SrMg₂As₂ (P3̄m1, no. 164) by ML-r2SCAN meta-GGA => birefringence 0.050